Predictions of a model fitted to DFT for possibly hypothetical materials (not first-principles results):

We ran ML-HSE06+SOC on CdS0.6875Te0.3125/GaSb on InAs0.875P0.125(001) (remark: this method failed a lab check) and found that its electron barrier from the first layer into the second is 0.57 eV. We ran ML-r²SCAN on hexagonal YNb3O6 (P-62m, No. 189) (temperature: 300) and found that its mean lattice thermal conductivity with one isotope of each element at 300 K by the Boltzmann equation in r2SCAN is 35 W/(m K). We ran ML-r2SCAN and HSE06 on cubic Dy2Tc2O7 (Fd-3m, No. 227) and found that its static dielectric constant is 20.0. When niobium-tin/zinc sulfide (001) is calculated with ML-r²SCAN, the interface energy is 0.50 J/m². When the junction between In0.75Al0.25As0.875Sb0.125 and In0.6875Al0.3125P0.1875Sb0.8125, coherently strained to (110)-oriented In0.25Al0.75Sb is calculated with ML-HSE06+SOC (remark: this method failed a lab check), the hole barrier from the first layer into the second is -0.24 eV. When monoclinic SiSb(1 3 1) surface (C2/m, No. 12) is calculated with ML-r²SCAN, the ionization energy is 4.97 eV. We ran ML-r2SCAN+rVV10 on amorphous S6Sn94 (remark: a learned potential made the glass) and found that its density is 5.88 g/cm³. When orthorhombic HfSc4CdAs8O27 (Imm2, No. 44) is calculated with ML-HSE06, the predicted band gap is 4.92 eV. We ran ML-r2SCAN+rVV10 on a titanium diselenide contact to platinum diselenide monolayer and found that its unrelaxed work of separation is 0.28 J/m². When W on Sb's site in RbAl6Si8Sb7 (Pbcm) is calculated with ML-r2SCAN+rVV10 with HSE06 band edges (remark: further charges may be stable), the transition level above valence band (0/-1) is 0.52 eV. When amorphous La-doped Sc2O3 (20 cation % La) is calculated with ML-r2SCAN with HSE06's shift (remark: a learned potential made the glass; this method failed a lab check), the predicted Tauc gap is 5.35 eV. We ran ML-r²SCAN on SrCaSi (Pnma) and found that its electronic permittivity is 12.4. When amorphous Zn60In40 oxide is calculated with ML-r2SCAN+rVV10 (remark: a learned potential made the glass), the formation energy is -1.63 eV/atom. When monoclinic In2HfO5(0 1 0) surface (P2_1/c, No. 14) (from the bulk band edges) is calculated with ML-HSE06, the ionization energy is 8.04 eV. When POF3 (P63mc) is calculated with ML-r2SCAN+rVV10, the shear modulus is 6.3 GPa. When tetragonal Sc11Si10 (I4/mmm, No. 139) is calculated with ML-r²SCAN, the mean linear thermal expansion at 300 K is 10.8 ppm/K. We ran ML-r2SCAN+rVV10 on tetragonal Cs2OsBr5F (I4mm, No. 107) and found that its hole mass is 2.72 m_e. When a neutral Ac vacancy in BaAc5Te8 (I-4) (Ac-rich) is calculated with ML-r2SCAN+rVV10, the formation energy is 1.56 eV. We ran ML-HSE06 on Hf3Zr7Ti4Cd5O33 (P4/mmm) and found that its predicted band gap is 3.85 eV. When tetragonal ZrTe4 (I4_1/a, No. 88) is calculated with ML-HSE06, the electronic permittivity is 16.6. When amorphous Nb-Al-O (cation ratio Nb:Al = 83:17) is calculated with ML-r²SCAN (remark: a learned potential made the glass), the static dielectric constant is 19.3. We ran ML-r2SCAN+rVV10 on a zirconium germanate (001)/magnesium titanate (10-14) stack (remark: this method failed a lab check) and found that its work of separation is 1.54 J/m². We ran ML-r2SCAN on a learned potential's paths on lanthanum vacancy migration in orthorhombic La5Ge2Te2 (Cmce, No. 64) (path: the easiest) and found that its migration barrier is 1.11 eV. When I on Te's site in Bi2Te3 (C2/m) is calculated with ML-r2SCAN+rVV10 with HSE06 band edges (remark: further charges may be stable), the transition level above valence band (+1/0) is 0.56 eV.